These calculated values have been blurred a little, so none is exact

Formula; Space group; System; Theory; Remark; Result
m-HfO2; -; Sr on Hf's site next to Ti on Hf's site; approximate HSE06; -; ε(-2/-3) − E_V 4.49 eV
silicon; -; Zn-on-Si substitution with B substituting for Si as its nearest neighbour; approximate HSE06; at or just beyond a band edge in HSE06; -2/-3 thermodynamic level (from VBM) 1.42 eV
beta-Ga2O3; C2/m; N_O-Zn_Ga pair; approximate HSE06; "N_O–Zn_Ga(+6) is lower with its parts further apart; N_O–Zn_Ga(+6) may not be converged; the host may rearrange around N_O–Zn_Ga(+4)"; ε(+6/+4) − E_V 0.69 eV
monoclinic ZrO2; -; nearest-neighbor pair of a V_O vacancy and a Sc_Zr substitution; approximate HSE06; at or just beyond a band edge in HSE06; transition level above valence band (-1/-2) 5.53 eV